* KSbO₃/CaHf₀.₅Ti₀.₅O₃ heterojunction, strained to LSAT (001): an ML model of a dielectric-dependent hybrid + spin-orbit coupling (remark: this method failed a lab check) VBO (KSbO₃ relative to CaHf₀.₅Ti₀.₅O₃) -0.50 eV
* CoBeGeAlN₄ in Pc: ML-HSE06 estimated bandgap 2.84 eV
* KPN2 in I-42d: ML-r²SCAN+rVV10 shear modulus G 79 GPa
* Mg₇SnTe₈ in F4̄3m, Sn on the Mg site: ML-DD-RSH-CAM (remark: further charges may be stable) acceptor ionization energy (0/1-) 1.82 eV
* Zn₂OS in I4̄2d, substitutional Ge on the Zn site: ML-r²SCAN with HSE06 band edges (remark: further charges may be stable) ε(1+/0) − Ev 2.03 eV
* PtFeSi₃ in I4mm: ML-r²SCAN Drude plasma frequency 3.67 eV
* a-Ge–Sb–Te (34 at.% Ge, 18 at.% Sb and 48 at.% Te): ML-HSE06 (remark: a learned potential made the glass) estimated energy gap excluding band tails 1.19 eV
* BaPd2Al in P-3c1, (01-14) surface: ML-BEEF-vdW, on RPBE's structures S adsorption energy (BEEF-vdW) -2.29 eV
* Ga₂O₃ in C2/m, substitutional Mg on the Ga site: ML-HSE06 (remark: further charges may be stable) acceptor ionization energy (0/1-) 0.79 eV
* SnGe₂O₅ in P2₁/c: ML-r²SCAN+rVV10 enthalpy of formation -1.71 eV/atom
* Ca₃SnSe₄ in P4/mmm, Se interstitial migration, path: the easiest: ML-r²SCAN+rVV10 on a learned potential's paths E_mig 0.33 eV
* Sr₄Al₆Sn₂SO₁₄ in I4̄3m: ML-r²SCAN enthalpy of formation -2.97 eV/atom